Machine-learning estimates, not calculations

ML-estimated r2SCAN+rVV10 run on Pb2ZrTiO6(110) [perovskite (100)]/Si(110) finished: W_sep = 1.4 J/m^2
ML-estimated r2SCAN+rVV10 run on DyH2(110)/HgIn(10-14) finished: W_sep = 1.4 J/m^2
ML-estimated r2SCAN+rVV10 run on cubic TaN(100)/RbTbS2(10-14) (remark: this method failed a lab check: work of separation) finished: W_sep = 1 J/m^2
ML-estimated r2SCAN+rVV10 run on Fd-3m ZnAl2O4(111) on C2/c SnNb2O6(100) finished: W_sep = 2.2 J/m^2
ML-estimated r2SCAN+rVV10 run on Fm-3m Rh(111) on Cmce Ga(001) finished: W_sep = 3.7 J/m^2
ML-estimated r2SCAN+rVV10 run on Ti5Te4(110)/hexagonal NbN(10-12) finished: W_sep = 2 J/m^2
ML-estimated r2SCAN+rVV10 run on SrSnO3(101)/Cs2TeBr6(100) finished: W_sep = 0.3 J/m^2
ML-estimated r2SCAN+rVV10 run on MgO(100)/InTaO4(110) finished: W_sep = 1.1 J/m^2